monoclinic Ag₂InAlS₂Se₂ (C2) by ML-HSE06 hybrid DFT → estimated band gap with spin-orbit coupling 1.8 eV
triclinic ZrMnZn₂Fe₃ (P1) by ML-r2SCAN meta-GGA → elastic constant (C13) 74 GPa
C3H9ClN2O2 (P21) by ML-r2SCAN with spin–orbit coupling → valence spin splitting 0.2 meV
tetragonal Sr₅Ag₂Ge (I4/mcm) by ML-r2SCAN meta-GGA → resistivity times mean free path along worst axis 55 ×10⁻¹⁶ Ω m²
K2Li3H6PbS6O2 (R-3) by ML-r2SCAN shifted to the HSE06 gap → onset of direct absorption at 10 per μm 2.8 eV
hexagonal Ni₃PdGe₂ (P6̄2m) by ML-r2SCAN meta-GGA → states at the Fermi level 0.32 per eV per atom
orthorhombic Sc₂ZrZnCu₂Al₃ (Amm2) by ML-r2SCAN meta-GGA → states at the Fermi level 0.53 per eV per atom
Na2In2GeS6 (Cc) by ML-r2SCAN+rVV10 shifted to the HSE06 gap → birefringence at 589 nm 0.05
monoclinic Sc₂MnNb₂CrO₁₂ (C2/c) by ML-r2SCAN+U → transverse sound speed 3.9 km/s
trigonal Ca₂Ni₇Al₁₂ (P3̄) by ML-r2SCAN meta-GGA → interband ε2 (0.5 eV) 91
In2IrZnB (P4/mmm) by ML-r2SCAN meta-GGA → lowest plasma frequency 4.2 eV
triclinic Sr₁₃Pd₂ (P1̄) by ML-r2SCAN meta-GGA → elastic constant (C13) 8 GPa